Surrogate-model predictions

Q: What does estimated HSE06 give for substitutional Mg on the Al site paired with substitutional Mg on the Al site in sapphire (Al2O3)?
A: The binding energy (positive if they attract) (Mg_Al(0) + Mg_Al(0) → Mg_Al–Mg_Al(0)) is 0.46 eV.

Q: What does estimated HSE06 give for C in an interstitial position paired with Cu in an interstitial position in β-Ga2O3?
A: The binding energy (positive if they attract) (C_i(+1) + Cu_i(+1) → C_i–Cu_i(+2)) is -0.06 eV.

Task: estimate the surrogate HSE06 result for substitutional Cu on the Hf site paired with substitutional W on the Hf site in monoclinic HfO2 (P21/c).
Answer: binding energy (positive if they attract) (Cu_Hf(0) + W_Hf(+2) → Cu_Hf–W_Hf(+2)) 0.4 eV

Task: estimate the ML-HSE06 result for Ca on Si's site next to P on Si's site in alpha-quartz SiO2 (P3221).
Answer: binding energy (positive if they attract) (Fermi level at the conduction band's bottom) -0.26 eV